Estimates from a network trained on simulations for known or invented materials

* MgMoO4 (F-43m): ML-r²SCAN electronic permittivity by r2SCAN 2.12
* CaCr2Fe4P2O16 (P-1): ML-r2SCAN and HSE06 electronic permittivity 4.28
* monoclinic Sc2Po5Nb4O21 (C2, No. 5): ML-HSE06 electronic permittivity 5.81
* rhombohedral ordered Mg0.75Cd0.25O (R-3m, No. 166): ML-r²SCAN electronic permittivity 3.58